{"formula": "La12BiSb2Se9", "sg": "Pm-3m", "xc": "ML-PBEsol", "estimated energy gap [eV]": 0.0}
{"formula": "Ba2MgAs2", "sg": "No. 36", "xc": "ML-r2SCAN+rVV10", "valence-band hole effective mass [mₑ]": 0.7}
{"formula": "K3Na9Cd2Se8", "sg": "No. 143", "xc": "ML-r2SCAN+rVV10", "valence-band hole effective mass [mₑ]": 2.8}
{"formula": "Cr4Ni8Ir27Pt9", "sg": "No. 189", "xc": "ML-r2SCAN", "E_form [eV atom⁻¹]": 0.0}
{"formula": "amorphous Al43Si34La23 oxide", "xc": "ML-r2SCAN", "remark": "a learned potential made the glass", "per-atom formation energy [eV atom⁻¹]": -3.2}
{"formula": "Rb2Sc2PaSe6", "sg": "C2/m", "xc": "ML-HSE06", "electronic contribution to the dielectric constant": 5.1}
{"formula": "non-crystalline Ge–P–Te–S (16 at.% Ge, 55 at.% P, 10 at.% Te and 19 at.% S)", "xc": "ML-r2SCAN+rVV10", "remark": "a learned potential made the glass", "energy of formation ΔE_f [eV atom⁻¹]": 0.0}
{"formula": "a-Mo–B (69 at.% Mo and 31 at.% B)", "xc": "ML-r2SCAN", "remark": "a learned potential made the glass", "ρ [g/cc]": 9.0}
{"formula": "Ba2AgSb", "sg": "No. 225", "case": "carbon on the antimony site", "xc": "ML-HSE06", "remark": "further charges may be stable", "(0/-) level relative to the valence band maximum [eV]": 0.2}
{"formula": "Cs4FrLiFe2F12", "sg": "R-3m", "case": "Cs and Fr on each other's sites, charge: 0", "xc": "ML-r2SCAN+U", "E_f (close antisite pair) [eV]": 0.3}
{"formula": "interface between Pb (001) and MgCO3 (10−14)", "xc": "ML-r2SCAN+rVV10 with HSE06 band edges", "n-type barrier height [eV]": 2.4}
{"formula": "K2Cd4USi4O16", "sg": "No. 2", "xc": "ML-r2SCAN", "elastic shear modulus [GPa]": 31}
{"formula": "Sc3ZnN", "sg": "Pm-3m", "case": "(111) surface", "xc": "ML-r2SCAN", "γ_surf [J m-2]": 1.9}
{"formula": "crystalline TaC gate electrode on Al2O3", "xc": "ML-r2SCAN", "remark": "a learned potential made the glass", "ideal work of separation with unrelaxed surfaces [J m-2]": 1.4}
{"formula": "LaRhO3 (100) (Pnma) deposited on Bi2Te2S (0001) (R-3m)", "xc": "ML-r2SCAN+rVV10", "remark": "this method failed a lab check", "ideal work of separation [J m-2]": 0.7}
{"formula": "wolfram (W)", "sg": "No. 223", "case": "dilute Zr impurity", "xc": "ML-r2SCAN", "impurity solution energy relative to its pure element [eV]": 0.5}